Approximate values: calculated results with some random noise added.

We consider the interface of Al<sub>0.5</sub>Ga<sub>0.5</sub>As grown on (001) GaAs, for which the approximate HSE ΔE<sub>c</sub> (Al<sub>0.5</sub>Ga<sub>0.5</sub>As relative to GaAs) is about 0.20 eV.
This section concerns the heterojunction formed by Si<sub>0.5</sub>Ge<sub>0.5</sub> on (110)-oriented Si (remark: the alloy is an ordered stand-in), whose ΔE<sub>c</sub> (Si<sub>0.5</sub>Ge<sub>0.5</sub> relative to Si) in approximate r²SCAN is -0.15 eV.
Property: ΔE<sub>c</sub> (Al<sub>0.25</sub>Ga<sub>0.75</sub>N relative to GaN); system: the interface of Al<sub>0.25</sub>Ga<sub>0.75</sub>N grown on (0001) GaN; approximate HSE value: about 0.38 eV.
For the heterojunction formed by Si<sub>0.75</sub>Ge<sub>0.25</sub> on (001)-oriented Si (remark: the alloy is an ordered stand-in), the ΔE<sub>c</sub> (Si<sub>0.75</sub>Ge<sub>0.25</sub> relative to Si) expected from approximate HSE is about -0.03 eV.
Result for the interface of In<sub>0.5</sub>Ga<sub>0.5</sub>P grown on (001) GaAs, approximate HSE level, ΔE<sub>c</sub> (In<sub>0.5</sub>Ga<sub>0.5</sub>P relative to GaAs): about 0.12 eV.
Question: For the interface of In<sub>0.5</sub>Al<sub>0.5</sub>As grown on (001) InP, what is the ΔE<sub>c</sub> (In<sub>0.5</sub>Al<sub>0.5</sub>As relative to InP) in approximate r²SCAN? Answer: 0.20 eV.
If you need the ΔE<sub>c</sub> (Si<sub>0.5</sub>Ge<sub>0.5</sub> relative to Si) for the interface of Si0.5Ge0.5 on Si(110) (remark: the alloy is an ordered stand-in), approximate HSE gives about 0.1 eV.
The ΔE<sub>c</sub> (Ge relative to Si) that approximate HSE assigns to the junction formed by a layer of Ge on (110)-oriented Si is 0.0 eV.
The table lists the approximate r²SCAN ΔE<sub>c</sub> (Ge relative to Si) for the junction formed by a layer of Ge on (111)-oriented Si as about 0.2 eV.
For the interface of Al<sub>0.25</sub>Ga<sub>0.75</sub>N grown on (0001) GaN, approximate r²SCAN gives the ΔE<sub>c</sub> (Al<sub>0.25</sub>Ga<sub>0.75</sub>N relative to GaN) as 0.18 eV.
Applied to the interface of In<sub>0.5</sub>Al<sub>0.5</sub>P grown on (001) In<sub>0.5</sub>Ga<sub>0.5</sub>P, approximate r²SCAN gives the ΔE<sub>c</sub> (In<sub>0.5</sub>Al<sub>0.5</sub>P relative to In<sub>0.5</sub>Ga<sub>0.5</sub>P) as about 0.41 eV.
We consider the interface of Si0.75Ge0.25 on Si(110) (remark: the alloy is an ordered stand-in), for which the approximate HSE ΔE<sub>c</sub> (Si<sub>0.75</sub>Ge<sub>0.25</sub> relative to Si) is about 0.0 eV.
The table lists the approximate r²SCAN ΔE<sub>c</sub> (Si relative to Si<sub>0.75</sub>Ge<sub>0.25</sub>) for the interface of Si on Si0.75Ge0.25(001) (remark: the alloy is an ordered stand-in) as 0.0 eV.
As for the interface of In<sub>0.5</sub>Al<sub>0.5</sub>As grown on (001) In<sub>0.5</sub>Ga<sub>0.5</sub>As, the ΔE<sub>c</sub> (In<sub>0.5</sub>Al<sub>0.5</sub>As relative to In<sub>0.5</sub>Ga<sub>0.5</sub>As) with approximate r²SCAN comes out at about 0.5 eV.
Question: For the junction formed by a layer of Ge on (001)-oriented Si, what is the ΔE<sub>c</sub> (Ge relative to Si) in approximate r²SCAN? Answer: about 0.3 eV.
